Estimated by a model fitted to DFT

At the ML-predicted DFT-HSE06 level, Al on Hf's site next to Sb on Zr's site in HfZrO4 (Pc) (an ordered alloy) shows an E$_b$ (Al$_\text{Hf}^{•}$ + Sb$_\text{Zr}^{•}$ → (Al$_\text{Hf}$-Sb$_\text{Zr}$)$^{••}$, positive means attraction) of 0.12 eV.